A fitted model's guesses for possibly hypothetical materials (not simulated directly)

Calculations on InxGa1−xAs (x = 0.125)/In0.375Al0.5625Ga0.0625As0.125P0.875, (110) orientation, at the in-plane lattice constant of GaAs with ML-HSE06 + spin-orbit coupling (remark: this method failed a lab check) yield a barrier height for electrons going from In0.125Ga0.875As to In0.375Al0.5625Ga0.0625As0.125P0.875 of 0.3 eV.

Calculations on GaAs1−xSbx (x = 0.3125)/Si1−xSnx (x = 0.6875), (001) orientation, at the in-plane lattice constant of Ge with ML-HSE06 + spin-orbit coupling (remark: this method failed a lab check) yield a barrier height for electrons going from GaAs0.6875Sb0.3125 to Si0.3125Sn0.6875 of -0.1 eV.

Calculations on InxAl1−xAs (x = 0.75)/In0.25Al0.75As0.875P0.125, (110) orientation, at the in-plane lattice constant of GaAs with ML-HSE06 + spin-orbit coupling (remark: this method failed a lab check) yield a barrier height for electrons going from In0.75Al0.25As to In0.25Al0.75As0.875P0.125 of 0.4 eV.

Calculations on ZnS0.1875Se0.8125/In0.125Al0.4375Ga0.4375P on AlAs(001) with ML-HSE06 + spin-orbit coupling (remark: this method failed a lab check) yield a barrier height for electrons going from ZnS0.1875Se0.8125 to In0.125Al0.4375Ga0.4375P of 0.0 eV.